Machine-learning estimates, not calculations

[estimated r2SCAN+rVV10] TiO₂(100) [P4₂/mnm] on top of rhombohedral KLaO₂(0001): work of separation = 0.39 J/m²
[estimated r2SCAN+rVV10] Im-3m Nb(110) on P63/mmc Ru(0001): work of separation = 5.36 J/m²
[estimated r2SCAN+rVV10] cubic Ge(100) on top of α-Zn₂SiO₄(112̄0): work of separation = 1.35 J/m²
[estimated r2SCAN+rVV10] Ta(110)/PtSi(011) (MnP type) (remark: this method has passed no lab check, and failed one on pairs that react): work of separation = 3.8 J/m²
[estimated r2SCAN+rVV10] P4/mmm FePt(001) on Fm-3m TbN(100) (remark: this method failed a lab check: work of separation): work of separation = 2.68 J/m²
[estimated r2SCAN+rVV10] monoclinic NbSb₂(101̄) on top of trigonal Tm₂O₂S(0001) (remark: this method failed a lab check: work of separation): work of separation = 0.67 J/m²
[estimated r2SCAN+rVV10] cubic TiN(100) on top of rhombohedral Sr₂NBr(101̄1) (remark: this method failed a lab check: work of separation): work of separation = 0.45 J/m²
[estimated r2SCAN+rVV10] bcc Nb(111) on top of α-Pt₂Si(100): work of separation = 4.27 J/m²
[estimated r2SCAN+rVV10] L12 CuAu₃(100) on top of tetragonal CuAu(101): work of separation = 2.72 J/m²
[estimated r2SCAN+rVV10] tetragonal TiAl₃(112) on top of orthorhombic Ir₂Si(001): work of separation = 4.31 J/m²
[estimated r2SCAN+rVV10] cubic LaH₂(111) on top of rhombohedral KYS₂(0001) (remark: this method failed a lab check: work of separation): work of separation = 0.23 J/m²
[estimated r2SCAN+rVV10] CsCl-type TbZn(110) on top of hexagonal Nb₃S₄(101̄0): work of separation = 2.35 J/m²
[estimated r2SCAN+rVV10] rhombohedral NaInS₂(101̄4) on top of orthorhombic BaTiO₃(010): work of separation = 0.67 J/m²
[estimated r2SCAN+rVV10] cubic Mo₃Ga(110) on top of fcc Ni(111): work of separation = 4.31 J/m²
[estimated r2SCAN+rVV10] tetragonal W₅Si₃(101) on top of monoclinic CoGe(100): work of separation = 3.52 J/m²
[estimated r2SCAN+rVV10] orthorhombic SrSi₆N₈(010) on top of trigonal CaMg₂Sb₂(0001): work of separation = 1.17 J/m²
[estimated r2SCAN+rVV10] fcc Al(111) on top of rhombohedral As(0001): work of separation = 0.62 J/m²
[estimated r2SCAN+rVV10] cubic LuS(100) on top of tetragonal Sn(101): work of separation = 1.3 J/m²
[estimated r2SCAN+rVV10] orthorhombic Cu₃Sn(100) on top of CsCl-type ThTe(110): work of separation = 1.69 J/m²
[estimated r2SCAN+rVV10] perovskite Ti₃AlC(111) on top of bcc Na(110): work of separation = 1.58 J/m²
[estimated r2SCAN+rVV10] cubic GaSb(111)B on top of hexagonal Li₃P(0001): work of separation = 1.16 J/m²
[estimated r2SCAN+rVV10] Na(110)/ZrO₂(100) (polar orthorhombic hafnia structure) (remark: this method failed a lab check: a work of adhesion's change between two substrates): work of separation = 0.92 J/m²
[estimated r2SCAN+rVV10] orthorhombic W₂C(101) on top of 4H-CdBr₂(0001) (remark: this method failed a lab check: work of separation): work of separation = 0.69 J/m²
[estimated r2SCAN+rVV10] orthorhombic AlInN₂(100) [wurtzite (11-20)] on top of trigonal CaZn₂As₂(101̄1): work of separation = 1.39 J/m²